Approximate values from a learned model for possibly hypothetical materials (not simulated directly):

We ran ML-r2SCAN with HSE06's shift on amorphous Si63Co20Zr17 oxynitride with 26% N (remark: a learned potential made the glass; this method failed a lab check) and found that its estimated Tauc gap is 4.05 eV.
When a-La2O3-SiO2 (molar ratio 58.7:41.3) is calculated with ML-r2SCAN with HSE06's shift (remark: a learned potential made the glass; this method failed a lab check), the estimated Tauc gap is 5.48 eV.
We ran ML-r2SCAN with HSE06's shift on a-WO3-GeO2 (molar ratio 92:8) (remark: a learned potential made the glass; this method failed a lab check) and found that its estimated Tauc gap is 3.97 eV.
When amorphous Si87La13 oxynitride with 77% N is calculated with ML-r2SCAN with HSE06's shift (remark: a learned potential made the glass; this method failed a lab check), the estimated Tauc gap is 4.51 eV.